Within an ML model of a dielectric-dependent hybrid+SOC, the Na<sub>0.5</sub>K<sub>0.5</sub>TaO<sub>3</sub>/KSb<sub>0.5</sub>Ta<sub>0.5</sub>O<sub>3</sub> interface (substrate: BaSnO<sub>3</sub>(001)) (remark: this method failed a lab check) is found to have a hole barrier from the first layer into the second of 0.3 eV.